Rough figures, taken from calculations and perturbed at random

We ran approximate HSE06 on Mg on Hf's site next to Y on Hf's site in polar orthorhombic HfO2 and found that its -1/-3 level relative to the VBM is 2.25 eV. When Mg on the B site paired with the B vacancy in h-BN is calculated with approximate HSE06 (remark: Mg_B–v_B(-1) has rearranged away from the named sites; Mg_B–v_B(-2) may not be converged; Mg_B–v_B can rearrange into a lower defect), the -1/-2 level relative to the VBM is 3.39 eV. When a nearest-neighbor pair of a magnesium atom occupying an aluminum site and a lithium atom occupying an aluminum site in wurtzite AlN is calculated with approximate HSE06, the transition level above valence band (+1/0) is 0.87 eV. We ran approximate HSE06 on Ge on Si's site next to Si on N's site in beta-Si3N4 in P63/m (remark: Ge_Si–Si_N(+1) can rearrange into a lower defect; the host may rearrange around Ge_Si–Si_N(+1); Ge_Si–Si_N can rearrange into a lower defect) and found that its location of ε(+1/-1) above the valence band edge is 2.04 eV. When a complex of a Ti_Si substitution and an extra, interstitial N atom in 4H-SiC is calculated with approximate HSE06 (remark: Ti_Si–N_i can rearrange into a lower defect), the +1/0 charge-state transition energy above the VBM is 0.4 eV. We ran approximate HSE06 on Cl occupying one O site adjacent to a vacancy on the Zr sublattice in monoclinic ZrO2 (remark: Cl_O–v_Zr can rearrange into a lower defect) and found that its location of ε(-1/-3) above the valence band edge is 2.25 eV. We ran approximate HSE06 on C on O's site next to Si on Hf's site in Hf0.5Zr0.5O2 in hafnia's polar orthorhombic form, with Hf and Zr in alternate (001) planes and found that its +4/+2 thermodynamic level (from VBM) is 3.01 eV. When the first-neighbour pair formed by an extra H atom between lattice sites and the Ge_Y substitutional defect in bixbyite Y2O3 is calculated with approximate HSE06, the transition level above valence band (0/-2) is 4.16 eV. We ran approximate HSE06 on substitutional Ca on the Ga site next to P substituting for N in hexagonal GaN (remark: Ca_Ga–P_N can rearrange into a lower defect) and found that its thermodynamic charge transition level (+1/0) from the valence band is 0.71 eV. When Ti substituting for Mo in the first coordination shell of a single P atom replacing S in 2H-MoS2 is calculated with approximate HSE06 (remark: P_S–Ti_Mo(-3) may not be converged), the E(-2/-3) − E_VBM is 0.8 eV. We ran approximate HSE06 on the nearest-neighbour configuration of a single H interstitial and Cl substituting for O in alpha-Al2O3 in R-3c (remark: a lower state of Cl_O–H_i(+3) may be missing) and found that its position of the +3/+2 level above the VBM is 0.33 eV. We ran approximate HSE06 on a single As vacancy as a nearest neighbour of one Sn atom in place of a host Ga atom in zinc-blende GaAs (remark: Sn_Ga–v_As(-1) can rearrange into a lower defect; Sn_Ga–v_As can rearrange into a lower defect) and found that its 0/-1 thermodynamic level (from VBM) is 0.72 eV. We ran approximate HSE06 on a complex of a C atom occupying an O site and Si substituting for In in bixbyite In2O3 (remark: C_O–Si_In(+4) has rearranged away from the named sites; C_O–Si_In(+3) has rearranged away from the named sites) and found that its transition level above valence band (+4/+3) is 1.5 eV. When the Cl_Te-H_i complex in cubic ZnTe is calculated with approximate HSE06, the transition level above valence band (+2/0) is 0.21 eV. When the first-neighbour pair formed by substitutional C on the Si site and Cu at an interstitial site in silicon is calculated with approximate HSE06 (remark: the host may rearrange around C_Si–Cu_i(-1)), the ε(+1/-1) − E_V is 0.38 eV. We ran approximate HSE06 on a complex of Al substituting for Ga and a C atom occupying an O site in β-Ga2O3 in C2/m and found that its transition level above valence band (-1/-2) is 3.94 eV. We ran approximate HSE06 on the 1NN complex of the H_i defect with the Zr-on-Sc substitution in cubic Sc2O3 in Ia-3 and found that its transition level above valence band (+2/0) is 3.18 eV. We ran approximate HSE06 on N on O's site next to N on O's site in cassiterite (SnO2) and found that its position of the -1/-2 level above the VBM is 2.34 eV. We ran approximate HSE06 on sulfur replacing a carbon atom in C in Fd-3m and found that its position of the +1/0 level above the VBM is 3.71 eV. When Ag on Zn's site next to Cl on S's site in zinc-blende ZnS is calculated with approximate HSE06, the E(+1/0) − E_VBM is 0.24 eV. We ran approximate HSE06 on H at an interstitial site as a nearest neighbour of Si occupying one Ga site in In0.5Ga0.5As, with In and Ga in alternate (001) planes (the real alloy is mostly random) (remark: Si_Ga–H_i(+2) can rearrange into a lower defect) and found that its +2/0 ionization level above the VBM is 0.13 eV. When the V_Ga defect with one W atom in place of a host In atom as its nearest neighbour in InGaZnO4 in P2/m (an ordered alloy) is calculated with approximate HSE06 (remark: W_In–v_Ga(0) can rearrange into a lower defect; W_In–v_Ga can rearrange into a lower defect), the +1/0 thermodynamic level (from VBM) is 0.56 eV. We ran approximate HSE06 on a complex of a vacant oxygen site and a H_i interstitial in hexagonal La2O3 (remark: the atom fills the vacancy) and found that its thermodynamic charge transition level (+1/-2) from the valence band is 5.5 eV. When Fe on Ti's site in tetragonal SrTiO3 in I4/mcm is calculated with approximate HSE06 (remark: sensitive to the host's soft mode; the perfect host can distort, which the reference lacks), the thermodynamic charge transition level (+1/-1) from the valence band is 0.25 eV. We ran approximate HSE06 on a complex of oxygen substituting for fluorine and yttrium substituting for calcium in fluorite CaF2 and found that its location of ε(+1/0) above the valence band edge is 3.13 eV. We ran approximate HSE06 on sulfur replacing a germanium atom in diamond-cubic Ge and found that its +1/0 level relative to the VBM is 0.9 eV. When C on O's site next to C on Si's site in α-quartz SiO2 is calculated with approximate HSE06 (remark: C_O–C_Si(-2) has rearranged away from the named sites), the ε(0/-2) − E_V is 5.64 eV. When the Zn vacancy beside substitutional Cu on the Zn sublattice in wurtzite ZnO is calculated with approximate HSE06, the ε(+1/0) referenced to the valence band edge is -0.1 eV. When interstitial H beside N substituting for O in orthorhombic Si2N2O is calculated with approximate HSE06, the transition level above valence band (0/-2) is 5.45 eV. When a single F atom replacing O directly beside the Y-on-Ge substitution in quartz-type GeO2 is calculated with approximate HSE06, the +1/0 thermodynamic level (from VBM) is 0.87 eV. When a vacancy on the lanthanum site paired with a hydrogen atom at an interstitial site in rhombohedral LaAlO3 in R-3c is calculated with approximate HSE06 (remark: the host may rearrange around v_La–H_i(0)), the transition level above valence band (0/-2) is 0.16 eV. When a N_O substitution in MgO in Fm-3m is calculated with approximate HSE06, the transition level above valence band (0/-1) is 2.4 eV.